Surrogate-model predictions

Calculations on the complex formed by substitutional O on the C site and Cl at an interstitial site in 3C-silicon carbide with surrogate hybrid DFT (HSE06) yield a binding energy for (O_C-Clᵢ) (q = +3) formed from O_C (q = +2) + Clᵢ (q = +1) (positive means attraction) of -0.67 eV.
Calculations on Pd migration by the interstitial mechanism in Y3Al5O12 (space group Ia-3d) (garnet, charge +1) with ML-estimated hybrid DFT (HSE06) yield a migration barrier of 0.55 eV.
With ML-estimated hybrid DFT (HSE06), we obtain for the complex formed by an As monovacancy and Li at an interstitial site in zinc-blende gallium(III) arsenide (remark: shallow levels aren't counted) an ε(0/2-) − E_v of 1.24 eV.
With surrogate hybrid DFT (HSE06), we obtain for the complex formed by substitutional Ba on the Zr site and substitutional Sc on the Zr site in monoclinic zirconium oxide (space group P2₁/c, No. 14) a binding energy for neutral pair from neutral constituents (positive means attraction) of 1.03 eV.
With estimated DFT (r2SCAN), we obtain for Fᵢ migration in bixbyite scandium(III) oxide (1- charge state) a migration barrier of 1.52 eV.
Calculations on the complex formed by substitutional P and N at an interstitial site in cubic diamond (carbon) with surrogate hybrid DFT (HSE06) yield a binding energy for Fermi level in the middle of the gap (positive means attraction) of 1.16 eV.
Calculations on the complex formed by substitutional Ba on the Ga site and substitutional F on the O site in monoclinic gallia with estimated hybrid DFT (HSE06) yield a binding energy for (Ba_Ga-F_O) (q = 0) formed from Ba_Ga (q = -1) + F_O (q = +1) (positive means attraction) of 1.06 eV.
Calculations on Coᵢ migration in rhombohedral lanthanum aluminum oxide (neutral charge state) with ML-predicted DFT (r2SCAN) yield a migration barrier of 1.44 eV.
Calculations on the complex formed by Ni at an interstitial site and an O interstitial in monoclinic hafnium dioxide with ML-hybrid DFT (HSE06) (remark: shallow levels aren't counted) yield an ε(+/0) − E_v of 1.87 eV.
With estimated hybrid DFT (HSE06), we obtain for the complex formed by substitutional Ca on the In site and substitutional Si on the In site in bixbyite indium sesquioxide a binding energy for (Ca_In-Si_In) (q = 0) formed from Ca_In (q = -1) + Si_In (q = +1) (positive means attraction) of 0.67 eV.
With surrogate hybrid DFT (HSE06), we obtain for the complex formed by substitutional Ga on the Be site and substitutional Y on the Be site in wurtzite beryllia (remark: shallow levels aren't counted) an ε(2-/4-) − E_v of 9.44 eV.
Calculations on the complex formed by substitutional C on the O site and substitutional Na on the Zr site in ordered Hf₀.₅Zr₀.₅O₂ (space group Pc, No. 7) (chemically ordered alloy) with ML-predicted hybrid DFT (HSE06) yield a binding energy for Fermi level at the host's own trapped hole's level (positive means attraction) of 2.17 eV.
Calculations on the complex formed by substitutional Ga on the Ce site and substitutional In on the Ce site in fluorite cerium(IV) oxide with estimated hybrid DFT (HSE06) yield a binding energy for neutral pair from neutral constituents (positive means attraction) of 0.84 eV.
With ML-DFT (r2SCAN), we obtain for Cd migration by the interstitial mechanism in Si3N4 (space group P63/m) (β-phase, charge 0) a migration barrier of 0.09 eV.
With ML-hybrid DFT (HSE06), we obtain for the complex formed by substitutional Hf on the Al site and K at an interstitial site in wurtzite aluminum nitride (space group P6₃mc, No. 186) (remark: shallow levels aren't counted) an ε(0/-) − E_v of 5.33 eV.
Calculations on the complex formed by substitutional C on the O site and substitutional C on the Zn site in wurtzite zinc(II) oxide (space group P6₃mc, No. 186) with estimated hybrid DFT (HSE06) yield a binding energy for (C_O-C_Zn) (q = 0) formed from C_O (q = -1) + C_Zn (q = +1) (positive means attraction) of 3.14 eV.
Calculations on K migration by the vacancy mechanism in Rh (space group Fm-3m) (fcc, on Rh's site, paired with a vacancy of Rh) with ML-DFT (r2SCAN) yield a migration barrier of 2.18 eV.
With estimated hybrid DFT (HSE06), we obtain for the complex formed by substitutional Sb and Co at an interstitial site in diamond cubic silicon a binding energy for (Sb_Si-Coᵢ) (q = +1) formed from Sb_Si (q = +1) + Coᵢ (q = 0) (positive means attraction) of -0.11 eV.
With ML-estimated DFT (r2SCAN), we obtain for the Sn–vacancy pair moving on the Si sublattice in C54 titanium disilicide a migration barrier of 1.1 eV.
With estimated hybrid DFT (HSE06), we obtain for the complex formed by Li at an interstitial site and Na at an interstitial site in low quartz (silicon dioxide) a binding energy for (Liᵢ-Naᵢ) (q = 0) formed from Liᵢ (q = -1) + Naᵢ (q = +1) (positive means attraction) of 2.18 eV.
With estimated hybrid DFT (HSE06), we obtain for the complex formed by substitutional La on the Mo site and a Mo monovacancy in 2H-molybdenum(IV) sulfide (space group P6₃/mmc, No. 194) a binding energy for Fermi level in the middle of the gap (positive means attraction) of 1.39 eV.
Calculations on interstitial Cr next to interstitial H in zinc-blende SiGe (space group F-43m) (an ordered alloy) with estimated hybrid DFT (HSE06) (remark: shallow levels aren't counted) yield an ε(+/0) − E_v of 0.51 eV.
Calculations on the complex formed by substitutional Ba on the Ga site and substitutional Y on the Ga site in IGZO (space group P2/m, No. 10) (chemically ordered alloy) with ML-estimated hybrid DFT (HSE06) yield a binding energy for (Ba_Ga-Y_Ga) (q = +1) formed from Ba_Ga (q = +1) + Y_Ga (q = 0) (positive means attraction) of 0.27 eV.
With ML-hybrid DFT (HSE06), we obtain for the complex formed by substitutional Mg on the Hf site and an O monovacancy in hafnon (hafnium orthosilicate) a binding energy for (Mg_Hf-V_O) (q = 0) formed from Mg_Hf (q = -2) + V_O (q = +2) (positive means attraction) of 2.07 eV.
With surrogate hybrid DFT (HSE06), we obtain for Ptᵢ migration in zinc-blende ZnTe (1+ charge state) a migration barrier of 0.41 eV.
Calculations on the complex formed by substitutional Hf on the Ca site and substitutional S on the F site in cubic calcium fluoride with ML-estimated hybrid DFT (HSE06) yield a binding energy for (Hf_Ca-S_F) (q = 0) formed from Hf_Ca (q = +1) + S_F (q = -1) (positive means attraction) of 1.36 eV.
Calculations on the complex formed by substitutional Sc on the Ga site and substitutional Se on the Sb site in zinc-blende gallium antimonide (space group F-43m, No. 216) with ML-predicted hybrid DFT (HSE06) yield a binding energy for Fermi level in the middle of the gap (positive means attraction) of 0.31 eV.
Calculations on Al on Sr's site next to Fe on Ti's site in tetragonal SrTiO3 (space group I4/mcm) with ML-estimated hybrid DFT (HSE06) yield a binding energy for (Al_Sr-Fe_Ti) (q = -1) formed from Al_Sr (q = +1) + Fe_Ti (q = -2) (positive means attraction) of 0.15 eV.
Calculations on the C–vacancy pair moving on the Ge sublattice in diamond-cubic germanium (1- charge state) with ML-estimated DFT (r2SCAN) yield a migration barrier of 2.26 eV.
Calculations on Ta migration by the vacancy mechanism in La2O3 (space group P-3m1) (hexagonal, on La's site, paired with a vacancy of La, charge -3) with surrogate DFT (r2SCAN) yield a migration barrier of 1.92 eV.
Calculations on the complex formed by substitutional Te on the S site and substitutional Ti on the W site in 2H-tungsten disulphide (space group P6₃/mmc, No. 194) with ML-estimated hybrid DFT (HSE06) (remark: shallow levels aren't counted) yield an ε(0/-) − E_v of 0.26 eV.
Calculations on W on Sn's site next to interstitial H in rutile SnO2 (space group P42/mnm) with ML-estimated hybrid DFT (HSE06) (remark: shallow levels aren't counted) yield an ε(3+/2+) − E_v of 1.95 eV.